Rough figures, taken from calculations and perturbed at random.

The barrier height for holes going from the first layer to the second layer that approximate HSE06+SOC assigns to the junction between gallium nitride and In0.0625Al0.9375N on AlN(0001) (remark: this method failed a lab check: barrier for holes) is 0.59 eV.
For a complex of F at an interstitial site and Ge replacing In (F_{i}–Ge_{In}) in cubic In2O3 (remark: Ge_In–F_i can rearrange into a lower defect), the (+/0) donor level above the valence band at the approximate PBE0 level of theory is 0.92 eV.
The predicted barrier height for holes going from InAs to GaSb for the interface of InAs grown on (001) GaSb, using approximate DFT-HSE06, is about -0.53 eV.
The approximate r2SCAN+rVV10 data give the reversible work per unit area to separate the interface into two free surfaces for silver(111) on top of δ-MoN-type molybdenum mononitride (0001) as about 1.21 J m-2.
Property: barrier height for holes going from the first layer to the second layer; system: the junction between InAs0.875P0.125 and indium phosphide on GaP0.3125Sb0.6875(001); approximate HSE06+SOC value: about 0.60 eV.
Here the E_bind (energy cost of separating the pair) for (F_{O}-V_{O})^{0} from F_{O}^{+} + V_{O}^{-} for a complex of an O-site vacancy and F replacing O (V_{O}–F_{O}) in monoclinic HfO2 (#14) is given by approximate DFT-HSE06 as 0.55 eV.
Next is diffusion of interstitial Co in GeO2 (#136, rutile, 2+ charge state, unpaired electrons: 1) (remark: By the program's test, r2SCAN's top is a crossing of two electronic states, and not a smooth saddle; If the spin changes on the way, to 3 unpaired electrons, the barrier in r2SCAN could be as low as 0.66 eV; If the spin changes on the way, to 3 unpaired electrons, the barrier in HSE06 could be as low as 0.41 eV), where approximate DFT-HSE06 puts the migration barrier height along [0 0 1] at 1.44 eV.
Within approximate PBE0, the (0/2−) transition level above the valence band for N on O's site next to N on O's site in HfSiO4 (I41/amd) comes to about 3.7 eV.
For a complex of a Ga-site vacancy and B replacing Ga (V_{Ga}–B_{Ga}) in wurtzite GaN (remark: B_Ga–v_Ga can rearrange into a lower defect), the donor ionization energy (+/0) expected from approximate DFT-HSE06 is about 2.46 eV.
The table lists the approximate DFT-r2SCAN two-dimensional migration barrier ΔE_m in the (1 0 0) plane (upper limit) for diffusion of interstitial Be in N2OSi2 (#36, orthorhombic, 2+ charge state) as about 2.1 eV.
Estimated metastable (−/2−) double acceptor level above the valence band for a complex of Si replacing Al and Mg replacing Al (Si_{Al}–Mg_{Al}) in α-Al2O3 (#167) (approximate DFT-r2SCAN): 5.6 eV.
Our approximate DFT-HSE06 estimate of the (2+/0) transition level above the valence band for a complex of H at an interstitial site and P replacing Si (H_{i}–P_{Si}) in low quartz (O2Si) (remark: P_Si–H_i(+2) is lower with its parts further apart) is 2.9 eV.
Result for a complex of O at an interstitial site and P replacing Si (O_{i}–P_{Si}) in beta-N4Si3, approximate DFT-r2SCAN level, acceptor ionization energy (0/−): about 1.11 eV.
